# Properties predicted by machine learning for real and hypothetical materials (not simulated directly)

Mg5Al6TeO16 in P42/mnm / ML-r2SCAN meta-GGA / bulk elastic modulus 185 GPa
aluminum fluoride (01-12)/barium magnesium fluoride (010) / ML-r²SCAN+rVV10 with HSE06 band edges / VBM of AlF₃ relative to BaMgF₄ -0.93 eV
zinc (0001)/aluminum nitride (11-20) interface, fit 4 / ML-r²SCAN+rVV10 with HSE06 band edges (remark: this method failed a lab check) / electron Schottky barrier 2.58 eV
W₅Co₆Si in R-3m, no. 166, (11-26) surface plane / ML-r2SCAN meta-GGA / surface energy σ 3.22 J m-2
Zr₁₆Ta₈BS₆N₂ in C2/m, no. 12 / ML-r2SCAN meta-GGA / shear modulus 82 GPa
a-Fe₀.₅₉Ta₀.₁₅Co₀.₁₃B₀.₁₃ / ML-r2SCAN meta-GGA (remark: a learned potential made the glass; the modulus is about 15% above a fully relaxed glass's) / Young's modulus of elasticity 165 GPa
NH₄AlGeO₄ in Cc, no. 9 / ML-r²SCAN, without spin-orbit coupling, over all directions / average electron effective mass 0.47 m_0
Os(0001) on TiB(210) (FeB structure) / ML-r²SCAN+rVV10 (remark: this method failed a lab check) / interface separation energy 5.15 J m-2